Estimates for ideal, clean interfaces

Calculations on Ba2SnO4 (001) with a FeAs2 (101) overlayer with estimated r2SCAN+rVV10 yield an interface separation energy of 0.7 J/m².

With estimated r2SCAN+rVV10, we obtain for La2O2Se (01-11) with a Sm2O2Se (01-11) overlayer an interface separation energy of 1.3 J/m².

Calculations on FeSi (110) with an IrO2 (100) overlayer with estimated r2SCAN+rVV10 (remark: this method failed a lab check: work of separation) yield an interface separation energy of 4.1 J/m².

Calculations on AlF3 (0001) with a FePt (101) overlayer with estimated r2SCAN+rVV10 (remark: this method failed a lab check: work of separation) yield an interface separation energy of 0.6 J/m².